strontium ruthenium platinum oxide (Sr3Ru5Pt2O14) (P4/mmm, tetragonal), paired Pt-on-Ru and Ru-on-Pt antisites, charge: 0 by ML-DFT (r2SCAN) => energy to exchange two nearby atoms 0.9 eV
niobium ruthenium phosphide (NbRuP) (Pnma, orthorhombic), paired Nb-on-Ru and Ru-on-Nb antisites, charge: 0 by ML-DFT (r2SCAN) => energy to exchange two nearby atoms 2.1 eV